{"formula": "In₀.₂₅Ga₀.₇₅As₀.₃₇₅P₀.₆₂₅/GaSb₀.₅P₀.₅ heterostructure on Si₀.₅Ge₀.₅(001)", "xc": "ML-HSE06 + SOC", "remark": "this method failed a lab check", "VBO (first layer relative to the second layer) [eV]": -0.66}